| compound | space group | case | method | remark | result |
|---|---|---|---|---|---|
| monoclinic Cu3O2(PbO3) | P2_1/c, No. 14 | - | ML-PBEsol+U | - | static permittivity 18.9 |
| orthorhombic HgHfO3 | Pnma, No. 62 | Br at the O position, optimal growth conditions for forming the defect | ML-r2SCAN with HSE06 band edges | further charges may be stable | formation energy with Fermi level in mid gap 2.50 eV |
| CuHf2O5 | P212121 | (001) surface, from the bulk band edges | ML-r²SCAN | - | ionization energy 6.60 eV |
| tetragonal Sr2Ca2La3As3S16 | I-4, No. 82 | neutral S vacancy defect, S-rich conditions | ML-r²SCAN | - | defect formation energy 0.59 eV |